compound  space group  theory  remark  result
Cr<sub>34</sub>Te<sub>34</sub>Se<sub>32</sub> glass  -  ML-r²SCAN+rVV10  a learned potential made the glass  mean number of nearest neighbours 4.6
LiC<sub>6</sub>  P6<sub>3</sub>/mmc, no. 194  ML-r²SCAN  -  longitudinal sound velocity 10.41 km/s
Rh<sub>4</sub>SbTe<sub>3</sub>  Cmmm, no. 65  ML-r²SCAN  -  interband part of Im ε(ω) at a photon energy of 2 eV 17.4
ZrPd2As2  P4/nmm  ML-r²SCAN  -  interband part of Im ε(ω) at a photon energy of 1 eV 34.7